At the ML-r2SCAN+rVV10 with HSE06 band edges level, P4/nmm WO3 (001) grown on Pnma BaH2 (100) shows a valence band discontinuity ΔE_v (positive if higher in WO3) of -1.42 eV.

At the ML-r2SCAN meta-GGA level, Mg3Ti on amorphous HfO2 (remark: a learned potential made the glass; this method failed a lab check) shows an effective work function (EWF) of 3.30 eV.